ML estimates for materials that may not exist

1. TaN/AlAs(110) Schottky junction: ML-r2SCAN with HSE06 band edges (remark: this method failed a lab check) n-type Schottky barrier 0.94 eV
2. Al3 Cu1 Sc3 Si2 (10-10) (P-62m, #189): an ML model of the study of adsorption in HSE06 (starting from r2SCAN's structures) HSE06 adsorption energy of CO -1.40 eV
3. Al1 B1 O3 (R-3c, #167): ML-r2SCAN, quasi-harmonic to first order mean linear thermal expansion coefficient at room temperature from r2SCAN 5.3 ×10⁻⁶ K⁻¹
4. LaSnSe (I4/mmm): ML-DFT-PBEsol electrical resistivity at 300 K 31.6 μΩ-cm
5. amorphous Si52Mg48 oxynitride with 21% N: an ML model of a learned potential mass density 2.74 g/cm3
6. As2 Se7 Sr10 (10-1) (P2_1/c, #14): ML-DFT-r2SCAN ionization potential 3.51 eV
7. normandite (NaCaMnTiSi2O8F): ML-r2SCAN+U shear modulus G 58 GPa
8. Ir(111) on YF3(111) (β-YF3 structure): ML-r2SCAN+rVV10 (remark: this method failed a lab check) work of separation W_sep 0.63 J/m2
9. Fe5 Mg4 Ni2 O16 Zn3 (P3, #143): ML-r2SCAN+U predicted energy gap 1.05 eV
10. Ba5 Cu4 Pd4 (01-12) (R-3m, #166): ML-r2SCAN+rVV10 work function φ 2.44 eV
11. film of orthorhombic Sr2PdO3(001) on tetragonal CuInS2(110): ML-r2SCAN+rVV10 (remark: this method failed a lab check) work of separation W_sep 0.73 J/m2
12. Br1 O1 Tm1 (P4/nmm, #129), Tm antisite on the Br site (Tm_{Br}): ML-DD-RSH-CAM (remark: further charges may be stable; 4f levels left out) (-/0) CTL above the VBM 5.45 eV